Estimated by a model fitted to DFT

Fm-3m AgCl(100) on I41/amd TiO2(112) by ML-predicted r2SCAN+rVV10 => ideal work of separation 0.6 J/m2
TmMg(100) [Pm-3m]/La2TiO5(001) [Pnma] junction by ML-predicted r2SCAN+rVV10 (remark: this method failed a lab check: work of separation) => ideal work of separation 2.4 J/m2
P63/mmc Zr(10-10) on P6/mmm FeSn(10-10) by ML-predicted r2SCAN+rVV10 => ideal work of separation 3.2 J/m2
CaAg(001) [Cmcm]/Bi2Te2Se(0001) [R-3m] junction by ML-predicted r2SCAN+rVV10 (remark: this method failed a lab check: work of separation) => ideal work of separation 1.3 J/m2
I4/m Nb5Se4(100) on P4/mcc NbTe4(100) by ML-predicted r2SCAN+rVV10 => ideal work of separation 0.4 J/m2
WB(110) with a Cu3Au(111) overlayer by ML-predicted r2SCAN+rVV10 (remark: this method has passed no lab check, and failed one on pairs that react) => ideal work of separation 2.9 J/m2
R-3 CaSnF6(11-20) on Fm-3m CaO(100) by ML-predicted r2SCAN+rVV10 => ideal work of separation 0.6 J/m2
W2C(111) [Pbcn]/InBi(001) [P4/nmm] junction by ML-predicted r2SCAN+rVV10 => ideal work of separation 2.3 J/m2
TiIr3(110) [Pm-3m]/MoO3(100) [Pnma] junction by ML-predicted r2SCAN+rVV10 (remark: this method failed a lab check: work of separation) => ideal work of separation 2.1 J/m2
NbGa3(101) [I4/mmm]/Sm2O2S(01-11) [P-3m1] junction by ML-predicted r2SCAN+rVV10 (remark: this method failed a lab check: work of separation) => ideal work of separation 1.2 J/m2
P63/mcm Ta5N6(0001) on R-3c NaNO3(0001) by ML-predicted r2SCAN+rVV10 (remark: this method failed a lab check: work of separation) => ideal work of separation 3 J/m2
P42/mnm TiO2(110) on R-3m CdCN2(01-12) by ML-predicted r2SCAN+rVV10 => ideal work of separation 0.7 J/m2